Surrogate-model predictions for materials that may not exist (not calculations)

At the ML-r2SCAN meta-GGA level, a neutral nitrogen vacancy defect (VN) in Sc2Hf4TaN8 [I4/mmm] (N-rich limit) shows a formation energy of 3.41 eV.

At the ML-r2SCAN meta-GGA level, a neutral Tl vacancy in Li2Tl5Ag3Mg2Hg2S14 [C222] (Tl-rich) shows a formation energy of 2.74 eV.

At the ML-r2SCAN meta-GGA level, a neutral calcium vacancy defect (VCa) in Ca2ZrO4 [Pbam] (Ca-rich limit) shows a formation energy of 9.69 eV.

According to ML-r2SCAN meta-GGA, a neutral potassium vacancy defect (Va_K) in KMg2V4Ge8O24 [C2/m] (K-rich limit) has a formation energy of 1.96 eV.